Calculated results with some random noise added

N substituting for O beside Al at an In site in bixbyite In2O3 in Ia-3 was studied in approximate HSE06, where its depth of the 0/-1 level below the CBM equals 0.13 eV.
Within approximate HSE06, C on O's site next to Zr on Al's site in corundum (Al2O3) is found to have a transition level below conduction band (0/-1) of 3.92 eV.
A vacant nitrogen site beside oxygen substituting for nitrogen in Si2N2O in Cmc21 was studied in approximate HSE06, where its +2/0 thermodynamic level below the CBM equals 3.89 eV.
Si occupying one Ga site with the V_As defect as its nearest neighbour in zinc-blende GaAs was studied in approximate HSE06 (remark: Si_Ga–v_As(-1) can rearrange into a lower defect; Si_Ga–v_As(-2) can rearrange into a lower defect; Si_Ga–v_As can rearrange into a lower defect; at or just beyond a band edge in HSE06), where its transition level below conduction band (-1/-2) equals -0.15 eV.
The nearest-neighbour pair of one H atom in an interstitial position and the Ge-on-Si substitution in 4H-SiC was studied in approximate HSE06, where its E_C − ε(+1/-1) equals 1.81 eV.
Within approximate HSE06, one Li atom in place of a host Mg atom adjacent to B on the Mg sublattice in rock-salt MgO is found to have a charge transition level (0/-1) below the conduction band minimum of 0.14 eV.
Within approximate HSE06, Y at an Al site paired with an extra, interstitial N atom in wurtzite AlN is found to have a depth of the +2/+1 level below the CBM of 5.03 eV.